Estimated by a model fitted to DFT

polar orthorhombic HfO2, Si substituting for O directly beside Ag at a site normally held by Hf
functional: ML-predicted HSE06
binding energy when E_F lies at mid-gap: 3.55 eV

monoclinic ZrO2, I(i) in charge state +3
functional: ML-r2SCAN
long-range migration barrier: 2.24 eV

zinc-blende GaP, nearest-neighbor pair of nitrogen replacing a phosphorus atom and indium on the gallium site
functional: ML-HSE06
binding energy for all-neutral constituents: 0.25 eV

diamond, Al_C-Cu_i pair
functional: ML-predicted HSE06
fixed-charge binding energy for Al_C(-1) + Cu_i(-1) → Al_C–Cu_i(-2): -0.1 eV

GaN in P63mc, vacancy-mediated Ni diffusion, wurtzite, on Ga's site, paired with a vacancy of Ga, charge -3
functional: surrogate r2SCAN
hopping barrier for long-range diffusion: 1.99 eV

WS2 in P63/mmc, Ga atom at an interstitial site with charge -1, bulk 2H
functional: estimated r2SCAN
migration energy: 1.23 eV

fluorite CaF2, barium atom occupying a calcium site paired with a sodium atom occupying a calcium site
functional: estimated HSE06
binding energy at E_F = mid-gap: 0.22 eV

zinc-blende GaAs in F-43m, O substituting for As paired with a Mn_i interstitial
functional: ML-estimated HSE06
remark: shallow levels aren't counted
transition level below conduction band (0/-1): 0.1 eV